Crystal & Symmetry & System & Method & Remark & Result \\
\hline
TaNiLaCaO$_6$ & P2$_1$, no. 4 & lanthanum diffusion via vacancies, ion charge: 2, path: the easiest & ML-r²SCAN+U on a learned potential's paths & - & barrier height for migration 3.31 eV \\
a-Te$_{73}$Sb$_{15}$Nb$_{12}$ & - & - & ML-r²SCAN with HSE06's shift & a learned potential made the glass; this method failed a lab check & predicted Tauc bandgap E$_g$ 0.66 eV \\
Pb$_3$Sr$_2$O$_8$ & C2/m, no. 12 & point defect Va$_{Sr}$, growth conditions giving the lowest defect formation energy & ML-r²SCAN with HSE06 band edges & further charges may be stable & formation energy with the Fermi level at midgap 3.98 eV \\
W(111) (Im$\bar{3}$m)/KH(110) (Fm$\bar{3}$m) & - & - & ML-r²SCAN+rVV10 with HSE06 band edges & this method failed a lab check & electron barrier height 0.68 eV \\
S (sulfur) & P3$_1$21, no. 152 & sulfur diffusion via vacancies, path: the easiest & ML-r²SCAN+rVV10 on a learned potential's paths & - & barrier height for migration 0.67 eV \\
Ga$_3$Fe in contact with a-ZrO$_2$ & - & - & ML-r2SCAN & a learned potential made the glass & work of separation with slabs frozen at the interface geometry 0.87 J/m^2 \\
CuRbTe & P4/nmm, no. 129 & point defect Te$_{i}$ & an ML model of the study of a defect (r²SCAN+rVV10, against HSE06's band edges) & further charges may be stable & defect formation energy E$_f$ (E$_F$ at midgap, most favorable chemical potentials) 2.03 eV \\
Li6AlNb & Pmm2 & (001) surface & ML-r2SCAN & - & surface energy per unit area 0.61 J/m^2 \\